Surrogate-model predictions

ML-predicted r2SCAN+rVV10 run on trigonal Sc2C (0001)/cubic CoAl (110) finished: ideal work of separation = 3.65 J/m^2
ML-predicted r2SCAN+rVV10 run on Im-3m W(111) on I4/mmm KrF2(101) (remark: this method failed a lab check: work of separation) finished: ideal work of separation = 5.42 J/m^2
ML-predicted r2SCAN+rVV10 run on R-3m PtCoO2(01-12) on P21/m TaS3(10-2) finished: ideal work of separation = 0.72 J/m^2
ML-predicted r2SCAN+rVV10 run on monoclinic MoO2 (10-1)/L12 Ni3Si (111) finished: ideal work of separation = 1.73 J/m^2
ML-predicted r2SCAN+rVV10 run on cubic LaPb3 (110)/cubic YPt3 (111) finished: ideal work of separation = 2.47 J/m^2
ML-predicted r2SCAN+rVV10 run on Pm-3n Nb3Sn(100) on Im-3m Na(100) finished: ideal work of separation = 1.18 J/m^2
ML-predicted r2SCAN+rVV10 run on hexagonal Ni3N (10-11)/hexagonal Zn (0001) finished: ideal work of separation = 3.65 J/m^2
ML-predicted r2SCAN+rVV10 run on cubic Xe (100)/rhombohedral RbSmS2 (0001) finished: ideal work of separation = 0.12 J/m^2
ML-predicted r2SCAN+rVV10 run on orthorhombic Sr2Sn (101)/scheelite-type SrZnF4 (101) finished: ideal work of separation = 2.11 J/m^2
ML-predicted r2SCAN+rVV10 run on bcc K (110)/orthorhombic Y3TaO7 (100) (remark: this method failed a lab check: work of separation) finished: ideal work of separation = 0.99 J/m^2
ML-predicted r2SCAN+rVV10 run on cubic Si (111)/hexagonal GaN (0001)A finished: ideal work of separation = 3.53 J/m^2
ML-predicted r2SCAN+rVV10 run on cubic TmAu (111)/trigonal GeO2 (10-11) (remark: this method failed a lab check: work of separation) finished: ideal work of separation = 3.32 J/m^2
ML-predicted r2SCAN+rVV10 run on fcc Au (110)/tetragonal ZnGeAs2 (101) (remark: this method failed a lab check: work of separation) finished: ideal work of separation = 1.37 J/m^2
ML-predicted r2SCAN+rVV10 run on η′-Cu6Sn5 (100)/cubic BeS (110) (remark: this method failed a lab check: work of separation) finished: ideal work of separation = 0.57 J/m^2
ML-predicted r2SCAN+rVV10 run on Pm-3m ScAl3(100) on I4/m Ga2Te5(121) (remark: this method failed a lab check: work of separation) finished: ideal work of separation = 1.48 J/m^2
ML-predicted r2SCAN+rVV10 run on cubic LaSn3 (111)/hexagonal Zr (0001) finished: ideal work of separation = 2.63 J/m^2
ML-predicted r2SCAN+rVV10 run on tetragonal PdHg (101)/cubic BaNbO3 (100) finished: ideal work of separation = 1.43 J/m^2
ML-predicted r2SCAN+rVV10 run on cubic HoTe (100)/cubic Fe3O4 (100) finished: ideal work of separation = 2.13 J/m^2
ML-predicted r2SCAN+rVV10 run on tetragonal MnAl (001)/tetragonal YB4 (110) finished: ideal work of separation = 3.74 J/m^2
ML-predicted r2SCAN+rVV10 run on cubic SrTl (110)/cubic HfN (100) finished: ideal work of separation = 1.26 J/m^2
ML-predicted r2SCAN+rVV10 run on tetragonal Cr5B3 (101)/chalcopyrite CaGeN2 (001) (remark: this method failed a lab check: work of separation) finished: ideal work of separation = 3.34 J/m^2
ML-predicted r2SCAN+rVV10 run on tetragonal AgGaSe2 (101)/orthorhombic Ba3P4 (110) finished: ideal work of separation = 0.83 J/m^2
ML-predicted r2SCAN+rVV10 run on P63/mmc CuS(0001) on Fd-3m TiW(100) [bcc (100)] finished: ideal work of separation = 4.63 J/m^2
ML-predicted r2SCAN+rVV10 run on AlB2-type YSi2 (10-10)/hexagonal Cr2AlC (0001) finished: ideal work of separation = 3.91 J/m^2
ML-predicted r2SCAN+rVV10 run on fcc Cu (100)/tetragonal CuAlS2 (110) (remark: this method failed a lab check: work of separation) finished: ideal work of separation = 1.31 J/m^2
ML-predicted r2SCAN+rVV10 run on hcp Tl (10-10)/cubic CaO (100) (remark: this method failed a lab check: work of separation) finished: ideal work of separation = 0.47 J/m^2
ML-predicted r2SCAN+rVV10 run on P-6m2 MoC(10-10) on Cmcm NbB(010) finished: ideal work of separation = 5.49 J/m^2
ML-predicted r2SCAN+rVV10 run on hexagonal Mo2GaC (10-12)/rhombohedral RbSmO2 (0001) (remark: this method failed a lab check: work of separation) finished: ideal work of separation = 0.56 J/m^2
ML-predicted r2SCAN+rVV10 run on orthorhombic TiGe2 (001)/rhombohedral RbLaS2 (10-14) (remark: this method failed a lab check: work of separation) finished: ideal work of separation = 0.78 J/m^2
ML-predicted r2SCAN+rVV10 run on Hf (0001)/Co2Si-structured Ni2Si (100) (remark: this method has passed no lab check, and failed one on pairs that react) finished: ideal work of separation = 4.28 J/m^2
ML-predicted r2SCAN+rVV10 run on cubic ZnS (100)/tetragonal Sr4P2O (001) finished: ideal work of separation = 1.39 J/m^2
ML-predicted r2SCAN+rVV10 run on cubic CoSi (100)/D03 LaMg3 (111) finished: ideal work of separation = 2.74 J/m^2